The (0001) surface of GeSi3 (space group P-6m2) (from the bulk band edges) was studied in ML-r²SCAN, where its ionization potential equals 4.86 eV. The (101̄) face of C₃₀H₂₈O₄S₄ (space group No. 2) (from the bulk band edges) was studied in ML-r²SCAN, where its ionization potential equals 4.95 eV. The (010) face of VSbPdF₁₂ (space group No. 2) (from the bulk band edges) was studied in ML-r²SCAN+U+rVV10, where its ionization potential equals 9.19 eV. The (112̄0) face of ZnTe (space group No. 186) (from the bulk band edges) was studied in ML-r²SCAN+rVV10, where its ionization potential equals 5.33 eV. Within ML-HSE, the (001) face of Cu₂MoO₄ (space group No. 70) (from the bulk band edges) is found to have an ionization potential of 6.23 eV. The (0001) surface of AgRhS2 (space group R3m) (from the bulk band edges) was studied in ML-HSE, where its ionization potential equals 5.02 eV. The (101) face of Ba₂As₂O₇ (space group No. 62) (from the bulk band edges) was studied in ML-r²SCAN, where its ionization potential equals 5.70 eV. The (120) face of BaSrCdSe₂ (space group No. 2) (from the bulk band edges) was studied in ML-HSE, where its ionization potential equals 3.57 eV.